monolayer GaSe/Td-MoTe2 interface; ML-r2SCAN+rVV10 with HSE06 band edges (remark: this method failed a lab check); n-type barrier height: 1.35 eV
monolayer ZrSe2/Cu3Au (111) interface; ML-r2SCAN+rVV10 with HSE06 band edges (remark: this method failed a lab check); n-type barrier height: 0.23 eV
monolayer Bi2Te3 on VS2; ML-r2SCAN+rVV10 with HSE06 band edges (remark: this method failed a lab check); n-type barrier height: 0.26 eV
monolayer InSe/Mo (100) interface; ML-r2SCAN+rVV10 with HSE06 band edges (remark: this method failed a lab check); n-type barrier height: 1.05 eV
monolayer GaSe on CoSi2(110); ML-r2SCAN+rVV10 with HSE06 band edges (remark: this method failed a lab check); n-type barrier height: 0.96 eV
monolayer SnO/TiS2 interface; ML-r2SCAN+rVV10 with HSE06 band edges (remark: this method failed a lab check); n-type barrier height: 3.22 eV
monolayer ZrNCl on PtTe; ML-r2SCAN+rVV10 with HSE06 band edges (remark: this method failed a lab check); n-type barrier height: 0.29 eV
monolayer ZrS3/Td-MoTe2 interface; ML-r2SCAN+rVV10 with HSE06 band edges (remark: this method failed a lab check); n-type barrier height: 0.25 eV
monolayer WSe2/Ni (111) interface; ML-r2SCAN+rVV10 with HSE06 band edges (remark: this method failed a lab check); n-type barrier height: 0.83 eV
monolayer GaTe/As (01-12) interface; ML-r2SCAN+rVV10 with HSE06 band edges (remark: this method failed a lab check); n-type barrier height: 0.82 eV
monolayer ZrS3/Pt3Sn (111) interface; ML-r2SCAN+rVV10 with HSE06 band edges (remark: this method failed a lab check); n-type barrier height: 0.22 eV
monolayer Sb2Te3/Ga (010) interface; ML-r2SCAN+rVV10 with HSE06 band edges (remark: this method failed a lab check); n-type barrier height: -0.22 eV
monolayer phosphorene/Al (100) interface; ML-r2SCAN+rVV10 with HSE06 band edges (remark: this method failed a lab check); n-type barrier height: 0.45 eV
monolayer MoSSe (Se side down) on Nb(100); ML-r2SCAN+rVV10 with HSE06 band edges (remark: this method failed a lab check); n-type barrier height: 0.82 eV
monolayer GaTe on Ag(111); ML-r2SCAN+rVV10 with HSE06 band edges (remark: this method failed a lab check); n-type barrier height: 0.42 eV
monolayer PdS2/Mg (0001) interface; ML-r2SCAN+rVV10 with HSE06 band edges (remark: this method failed a lab check); n-type barrier height: 0.75 eV
monolayer ZrSe3/NbS2 interface; ML-r2SCAN+rVV10 with HSE06 band edges (remark: this method failed a lab check); n-type barrier height: 1.13 eV
monolayer α-In2Se3 (tetrahedral In down) on VN(100); ML-r2SCAN+rVV10 with HSE06 band edges (remark: this method failed a lab check); n-type barrier height: 0.04 eV
monolayer ZrSe2/Re (10-10) interface; ML-r2SCAN+rVV10 with HSE06 band edges (remark: this method failed a lab check); n-type barrier height: 0.43 eV
monolayer GaS on Y(0001); ML-r2SCAN+rVV10 with HSE06 band edges (remark: this method failed a lab check); n-type barrier height: 1.59 eV
monolayer MoTe2/Nb (100) interface; ML-r2SCAN+rVV10 with HSE06 band edges (remark: this method failed a lab check); n-type barrier height: 0.66 eV
monolayer SnO/Rh (100) interface; ML-r2SCAN+rVV10 with HSE06 band edges (remark: this method failed a lab check); n-type barrier height: 2.08 eV
monolayer arsenene/Tl (10-10) interface; ML-r2SCAN+rVV10 with HSE06 band edges (remark: this method failed a lab check); n-type barrier height: 0.52 eV
monolayer BiOBr/Pd (111) interface; ML-r2SCAN+rVV10 with HSE06 band edges (remark: this method failed a lab check); n-type barrier height: -0.18 eV